Calculated results with some random noise added

compound  space group  system  functional  transition level above valence band (+1/0) [eV]
monoclinic HfO2  P21/c  Al on Hf's site next to Nb on Hf's site  approximate HSE06  0.67